Estimated by a model fitted to DFT

trigonal Sm2O2S(0001) with a rhombohedral B6P(0001) overlayer by ML-r2SCAN+rVV10 -> interfacial work of separation 2.4 J m⁻²